Values estimated by a neural network for possibly hypothetical materials (not simulated directly).

[ML-r²SCAN shifted to the HSE06 gap] CsVO(SO4)2 in P212121: refractive index n in the crystallographic c direction at λ = 589 nm = 1.84